Surrogate-model predictions for possibly hypothetical materials (not simulated directly).

Hf2Zr10NiN9 in R-3m
functional: ML-optB86b-vdW
predicted bandgap energy: 0.0 eV

a-ZrO2/largely disordered Ca3Ir interface, with 2 O/nm² at the interface
functional: ML-DFT-r2SCAN
remark: a learned potential made the glass; this method failed a lab check
metal gate effective work function: 3.5 eV

Au6 K1 Rb1 Se8 in No. 1
functional: ML-DFT-r2SCAN
static dielectric constant ε_0: 11

P4mm PbTiO3(100) on Pnma Mg2SiO4(100)
functional: ML-r²SCAN+rVV10
remark: this method failed a lab check
interfacial work of separation: 1.9 J/m²

amorphous Si44S30Ge15Ga6Te5
functional: an ML model of a learned potential
volumetric mass density: 3.2 g/cm^3

Bi17 In1 O36 Sc6 in No. 1
functional: ML-r²SCANh
remark: without LO-TO splitting
top zone-centre optical mode: 694 cm^-1

Ca5 O6 Sr1 in No. 12, V_{O}, in the growth regime where the defect forms most readily
functional: ML-r²SCAN with HSE06 band edges
remark: further charges may be stable
formation energy with the Fermi level at midgap: -0.1 eV

Cd2 I1 Li1 O6 in No. 148, interchange of one I atom and one Cd atom, charge: 0
functional: ML-DFT-r2SCAN
energy cost of swapping two nearby atoms: 3.4 eV

a-HfSiO4/crystalline Cr interface
functional: ML-DFT-r2SCAN
remark: a learned potential made the glass; this method failed a lab check
metal gate effective work function: 4.3 eV

amorphous Sn57Zn29Al14 oxide
functional: ML-r²SCAN+rVV10
remark: a learned potential made the glass
volumetric mass density: 6.0 g/cm^3

Ca3 Hf1 O5 in No. 194
functional: ML-r²SCAN, quasi-harmonic to first order
r²SCAN orientation-averaged coefficient of linear thermal expansion at 300 K: 10 ppm/°C

MnSc6Br10 in P-1
functional: ML-r²SCAN+rVV10
effective mass of holes: 5 m0

Ba2 F6 Zn1 in No. 164
functional: ML-r²SCAN0
remark: without LO-TO splitting
top zone-centre optical mode: 466 cm^-1

Ga2 Zn1 Zr1 in No. 123
functional: ML-DFT-r2SCAN
free-carrier plasma frequency: 6.0 eV

B2 Cu1 Rh5 Zn2 in No. 127, neutral V_{B}, boron-rich environment
functional: ML-DFT-r2SCAN
defect formation energy: 1.8 eV

(010)-oriented Mn1 Ni1 P2 surface in No. 26
functional: ML-DFT-r2SCAN
surface formation energy: 1.2 J/m²